These calculated values have been blurred a little, so none is exact

Within approximate HSE06, an yttrium–magnesium defect pair (Y(Hf)–Mg(Hf)) in o-hafnium oxide [Pca2₁, #29] is found to have a transition level above valence band (-1/-3) of 1.6 eV.

Interstitial N in wurtzite GaN [P63mc] was studied in approximate HSE06, where its transition level above valence band (+3/+2) equals 0.13 eV.

A magnesium–gallium defect pair (Mg(Hf)–Ga(Hf)) in ordered Hf₀.₅Zr₀.₅O₂ [Pc, #7] (modeled as an ordered alloy) was studied in approximate HSE06 (remark: some electrons of Ga_Hf–Mg_Hf(-5) may be the host's own; Ga_Hf–Mg_Hf(-5) may not be converged; the host may rearrange around Ga_Hf–Mg_Hf(-5)), where its transition level above valence band (-3/-5) equals 5.51 eV.

A carbon–germanium defect pair (Cᵢ–Ge(Si)) in 4H-silicon carbide was studied in approximate HSE06, where its transition level above valence band (-1/-2) equals 2.92 eV.

Within approximate HSE06, a germanium–carbon defect pair (Ge(Al)–C(O)) in corundum (alumina) is found to have a transition level above valence band (+1/0) of 2.76 eV.

Within approximate HSE06, an oxygen–magnesium defect pair (O(As)–Mg(Ga)) in zinc-blende gallium arsenide is found to have a transition level above valence band (-1/-2) of 0.92 eV.

Within approximate HSE06, a magnesium–boron defect pair (Mg(Al)–B(Al)) in wurtzite aluminum nitride is found to have a transition level above valence band (+1/0) of 0.29 eV.

Within approximate HSE06, Pt on Si's site next to interstitial Na in diamond cubic Si [Fd-3m] is found to have a transition level above valence band (+2/+1) of -0.14 eV.